Note: every value here is a machine-learned estimate of the named method's result; none was calculated or measured. Some random noise has been added.

With surrogate r2SCAN, the segregation energy (negative when the best interface site is more stable than a site inside the semiconductor) for the Ta_i defect in the interfacial region of Er5Si3 (Mn5Si3 type)/Si(001) (remark: an idealized interface) is about -1.9 eV.
[surrogate r2SCAN] The segregation energy for N occupying one Si site in the interfacial region of IrSn2 (relaxed from COD 9009019)/Si(110) (remark: an idealized interface) is about -2.2 eV.
Within surrogate r2SCAN, the segregation energy (minimum dopant energy over interface sites minus its energy within the semiconductor) for substitutional P on the Si site in the interfacial region of Ni2B/Si(111) (remark: an idealized interface) comes to about -0.9 eV.
In the case of interstitial Li at the interface between YIn3 and Si(001) (remark: an idealized interface), the interfacial dopant segregation energy from surrogate r2SCAN is -0.5 eV.
The surrogate r2SCAN data give the interface segregation energy (lowest-energy interface site minus semiconductor bulk site) for the Au interstitial at the interface between AuAl2 (fluorite type) and SiGe(001) (remark: an idealized interface) as about -2.72 eV.
The energy of segregation (dopant at the optimal interface site minus dopant in the semiconductor) that surrogate r2SCAN assigns to Ni at an interstitial site at the junction of ScGe and SiGe(001) (remark: an idealized interface) is -1.09 eV.
Based on surrogate r2SCAN, the interface segregation energy (lowest-energy interface site minus semiconductor bulk site) for N at an interstitial site at the plane of contact between YSi (CrB type) and SiGe(001) (remark: an idealized interface) is estimated at -2.7 eV.
For the segregation energy (minimum dopant energy over interface sites minus its energy within the semiconductor) of a substitutional Al atom at the interface that Ge(110) forms with In (remark: an idealized interface), surrogate r2SCAN yields -0.5 eV.
Within surrogate r2SCAN, the interfacial segregation energy (energy at the preferred interface site, taking the semiconductor interior as zero) for substitutional Sb on the Ge site at the interface of Ge(001) with an overlayer of Ga (remark: an idealized interface) comes to about -1.0 eV.
The surrogate r2SCAN number for the interface segregation energy of the Hf_i defect at the SiGe(110) face beneath a layer of ScGe (remark: an idealized interface) is about -1.4 eV.
For an interface between WB and Si(110) containing a single Mo interstitial (remark: an idealized interface), the surrogate r2SCAN segregation energy (best interface site versus semiconductor bulk, negative values favour pile-up) is about -2.6 eV.
